These calculated values have been blurred a little, so none is exact.

When P in place of Sb at the interface of InAs on GaSb(001) (1.33×10¹⁴ per cm²) is treated with approximate HSE06 hybrid DFT, the energy to transfer the dopant from the GaSb interior to the interface is -0.12 eV.
Density functional theory with approximate HSE06 hybrid DFT puts the dopant energy on the Ga sublattice deep inside GaAs, relative to the primary interface site for substitutional Zn on the Al or Ga site at the AlAs/GaAs(001) heterointerface (1.56×10¹⁴ per cm²) at 0.0 eV.
Q: What is the approximate r²SCAN+rVV10 with HSE06 band edges valence-band edge of BeO above that of AlN for P63mc BeO(10-10) on P63mc AlN(10-10)? A: about -2.51 eV.
The predicted segregation energy ΔE_seg vs. bulk for the gallium impurity occupying silicon site 1 in plane 4, surrounded by 4 Si, at an amorphous Ti0.50Si0.50 contact on silicon (sample 11), using approximate r²SCAN (VASP, relaxed), is about -0.8 eV.
What does approximate r2SCAN meta-GGA give for the dopant segregation energy (interface minus Si bulk) of Li in an interfacial interstitial site of the Ge-on-Si(110) heterostructure (1.59×10¹⁴ per cm²)? -0.16 eV.
Within the approximate r2SCAN meta-GGA approximation, the metastable E(0/-1) - E_VBM for the complex formed by a strontium-for-hafnium substitution and a titanium-for-hafnium substitution in monoclinic HfO2 (remark: the host may rearrange around Sr_Hf–Ti_Hf(0)) takes the value 0.77 eV.
When N in place of As at the interface of In0.5Al0.5As on In0.5Ga0.5As(001) (1.44×10¹⁴ per cm²) is treated with approximate r2SCAN meta-GGA, the energy change on moving the impurity from the main interface site to the As site in the second atomic layer of In0.5Al0.5As is about 0.0 eV.
System: S on O's site next to a vacancy of O in α-quartz SiO2 (P3221) (remark: S_O–v_O(-2) has rearranged away from the named sites; the host may rearrange around S_O–v_O(-2)); functional: approximate HSE06 hybrid DFT; E(-1/-2) - E_VBM: 7.58 eV.
Within approximate HSE06 hybrid DFT, the binding energy of the complex (energy released on pairing) for neutral defects for the complex formed by a nitrogen-for-selenium substitution and a tantalum-for-tungsten substitution in 2H-WSe2 comes to about 0.5 eV.
If you need the conduction-band edge of LaOI above that of phosphorene for a LaOI/phosphorene heterobilayer, approximate r²SCAN+rVV10 with HSE06 band edges gives about 1.54 eV.
Approximate HSE06 hybrid DFT puts the ΔEm for migration in the (0 0 1) plane for Au migration by the interstitial mechanism in SiC (P63mc, 4H, charge +1) at 0.72 eV.
We consider the Ge/Si(111) heterostructure with an interfacial Ge or Si atom replaced by Se (1.95×10¹⁴ per cm²), for which the approximate HSE06 hybrid DFT energy difference ΔE (substitutional site in the 2nd Si atomic plane minus main interfacial site) is about 0.05 eV.
The binding energy of the complex (energy released on pairing) for (Hf_Al–S_N) (q = 0) from Hf_Al (q = 0) + S_N (q = 0) obtained with approximate PBE0 for the complex formed by a hafnium-for-aluminum substitution and a sulfur-for-nitrogen substitution in wurtzite AlN (#186) is about 1.12 eV.
In approximate HSE06 + spin-orbit coupling, the valence-band edge of MgS0.3125Te0.6875 above that of GaSb associated with the junction between MgSTe (Te fraction 0.6875) and GaSb grown on GaSb(110) is -1.72 eV.
